At the ML-r²SCAN+rVV10 level, orthorhombic NiSi(001)/tetragonal InGaSb₂(100) [zincblende (110)] shows an interfacial dipole shift of 0.18 eV.

According to ML-r²SCAN+rVV10, tetragonal TmOI(001)/cubic InP(110) has an interfacial dipole shift of -0.32 eV.

At the ML-r²SCAN+rVV10 level, orthorhombic Sb₂Se₃(100)/cubic BP(110) shows an interfacial dipole shift of -0.83 eV.

According to ML-r²SCAN+rVV10, hexagonal CdS(112̄0)/orthorhombic SrHfO₃(010) has an interfacial dipole shift of 1.19 eV.

According to ML-r²SCAN+rVV10, orthorhombic BiVO₄(010)/cubic GaP(100), coincidence cell 2 has an interfacial dipole shift of -0.06 eV.

At the ML-r²SCAN+rVV10 level, I4/mcm Mo2B(001) on Pnma Bi2S3(100) shows an interfacial dipole shift of 0.28 eV.

At the ML-r²SCAN+rVV10 level, P42/nmc ZrO2(101) on Pnma YScO3(100) shows an interfacial dipole shift of 0.91 eV.

According to ML-r²SCAN+rVV10, orthorhombic TiSi(210)/rhombohedral LiCoO₂(101̄4) has an interfacial dipole shift of 0.60 eV.

At the ML-r²SCAN+rVV10 level, P63mc GaN(11-20) on P63/mmc WSe2(0001) shows an interfacial dipole shift of 0.38 eV.

According to ML-r²SCAN+rVV10, hexagonal Pd₂Si(101̄0)/pyrite-type RuTe₂(111), coincidence cell 2 has an interfacial dipole shift of -0.22 eV.

According to ML-r²SCAN+rVV10, Pnma SrZnO2(101) on P4/n SrBr2(110) has an interfacial dipole shift of -1.29 eV.

According to ML-r²SCAN+rVV10, hexagonal K₃Bi(101̄0)/tetragonal CaHCl(001) has an interfacial dipole shift of -0.35 eV.

According to ML-r²SCAN+rVV10, η′-Cu₆Sn₅(001)/cubic La₂Hf₂O₇(110) has an interfacial dipole shift of 1.41 eV.

At the ML-r²SCAN+rVV10 level, Cmcm Sr3Sn2O7(100) on F-43m ZnS(110), fit 2 shows an interfacial dipole shift of -2.76 eV.

According to ML-r²SCAN+rVV10, P41212 MgAs4(100) on P63/mmc LaSeF(10-10) has an interfacial dipole shift of 0.46 eV.

According to ML-r²SCAN+rVV10, cubic PbTe(100)/cubic BN(100), coincidence cell 2 has an interfacial dipole shift of -0.72 eV.